{"compound": "Sr7Sn(BO3)6", "space_group": "#148", "system": "fluorine-on-oxygen substitution", "method": "ML-DD-RSH-CAM", "remark": "further charges may be stable", "transition level above valence band (+1/0) [eV]": 6.25}
{"compound": "Li3IrO3", "space_group": "Immm", "system": "interstitial Li", "method": "ML-r2SCAN with HSE06 band edges", "remark": "further charges may be stable", "transition level above valence band (+1/0) [eV]": 1.97}
{"compound": "Hg3As2S6", "space_group": "#147", "system": "mercury-on-sulfur antisite defect", "method": "ML-r2SCAN+rVV10 with HSE06 band edges", "remark": "further charges may be stable", "transition level above valence band (+1/0) [eV]": 1.24}
{"compound": "zinc indium oxide (ZnIn2O4)", "space_group": "#227", "system": "oxygen self-interstitial", "method": "ML-hybrid DFT (HSE06)", "remark": "further charges may be stable", "transition level above valence band (+1/0) [eV]": 1.16}
{"compound": "Cd3SiO5", "space_group": "P4/nmm", "system": "F on O's site", "method": "ML-DD-RSH-CAM", "remark": "further charges may be stable", "transition level above valence band (+1/0) [eV]": 3.68}
{"compound": "Y(CO3)F", "space_group": "#189", "system": "vacancy on the fluorine sublattice", "method": "ML-hybrid DFT (HSE06)", "remark": "further charges may be stable", "transition level above valence band (+1/0) [eV]": 5.50}
{"compound": "Cu2Ti3O8", "space_group": "C2/m", "system": "interstitial H", "method": "ML-hybrid DFT (HSE06)", "remark": "further charges may be stable", "transition level above valence band (+1/0) [eV]": 2.80}
{"compound": "Cd4TeSe3", "space_group": "#160", "system": "indium-on-cadmium substitution", "method": "ML-r2SCAN+rVV10 with HSE06 band edges", "remark": "further charges may be stable", "transition level above valence band (+1/0) [eV]": 0.90}
{"compound": "zinc tungsten nitride (Zn3WN4)", "space_group": "#164", "system": "nitrogen self-interstitial", "method": "ML-hybrid DFT (HSE06)", "remark": "further charges may be stable", "transition level above valence band (+1/0) [eV]": 1.09}
{"compound": "Ti12Ag8Ge4Se9S27", "space_group": "P63/mmc", "system": "interstitial Li", "method": "ML-DD-RSH-CAM", "remark": "further charges may be stable", "transition level above valence band (+1/0) [eV]": 1.05}
{"compound": "Cu3SbS3", "space_group": "Pnma", "system": "interstitial S", "method": "ML-DD-RSH-CAM", "remark": "further charges may be stable", "transition level above valence band (+1/0) [eV]": 0.46}
{"compound": "gallium arsenide (GaAs)", "space_group": "#216", "system": "carbon-on-arsenic substitution", "method": "ML-hybrid DFT (HSE06)", "remark": "further charges may be stable", "transition level above valence band (+1/0) [eV]": 0.01}
{"compound": "C8H10N2O2", "space_group": "#4", "system": "hydrogen self-interstitial", "method": "ML-r2SCAN with HSE06 band edges", "remark": "further charges may be stable", "transition level above valence band (+1/0) [eV]": 2.59}
{"compound": "Ge(SeO3)2", "space_group": "#205", "system": "vacancy on the oxygen sublattice", "method": "ML-DD-RSH-CAM", "remark": "further charges may be stable", "transition level above valence band (+1/0) [eV]": 3.69}
{"compound": "GaAsSe", "space_group": "Pbam", "system": "Ga on Se's site", "method": "ML-r2SCAN with HSE06 band edges", "remark": "further charges may be stable", "transition level above valence band (+1/0) [eV]": 0.64}
{"compound": "magnesium calcium oxide (Mg3CaO4)", "space_group": "#47", "system": "vacancy on the oxygen sublattice", "method": "ML-hybrid DFT (HSE06)", "remark": "further charges may be stable", "transition level above valence band (+1/0) [eV]": 3.84}